YWN3 (001) surface in Ama2, from the bulk band edges | ML-DFT-HSE06 | ionization potential (IP): 6.09 eV
Co2SiAg2PdF12 in P-1, (100) surface, from the bulk band edges | ML-DFT-HSE06 | ionization potential (IP): 7.48 eV
TaCr3Hg3Pb9O20 (122) surface in P1, from the bulk band edges | ML-r2SCAN+U | ionization potential (IP): 4.61 eV
CoBi2Se4 (100) surface in C2/m, from the bulk band edges | ML-DFT-r2SCAN | ionization potential (IP): 4.92 eV
YAmO3 in Pnma, (201) surface, from the bulk band edges | ML-DFT-r2SCAN | ionization potential (IP): 3.82 eV
LaRhIrO6 in P-31c, (11-20) surface, from the bulk band edges | ML-DFT-HSE06 | ionization potential (IP): 6.21 eV
Na2BeSe2 (110) surface in Ibam, from the bulk band edges | ML-DFT-HSE06 | ionization potential (IP): 4.19 eV
GaGe4As (010) surface in Cmce, from the bulk band edges | ML-r2SCAN+rVV10 | ionization potential (IP): 4.65 eV
Ba2YScTe5 (100) surface in Cmc21, from the bulk band edges | ML-r2SCAN+rVV10 | ionization potential (IP): 4.64 eV
SrCaMnGaO5 in C2, (10-1) surface, from the bulk band edges | ML-r2SCAN+U | ionization potential (IP): 4.85 eV
aluminium tribromide (AlBr3) in R-3m, (01-15) face, from the bulk band edges | ML-r2SCAN+rVV10 | ionization potential (IP): 7.67 eV
TiTl5HO5 (10-1) surface in C2/c, from the bulk band edges | ML-DFT-HSE06 | ionization potential (IP): 5.04 eV